Properties predicted by machine learning for materials that may not exist (not simulated directly):

Crystal	Symmetry	Case	Functional	Remark	(−/0) acceptor level above the valence band [eV]
BeCdSi2As4	I-4m2	Mo on Si's site	ML-hybrid DFT (HSE06)	further charges may be stable	0.54
Li2W5S8O4	P1	Ti on W's site	ML-DD-RSH-CAM	further charges may be stable	0.68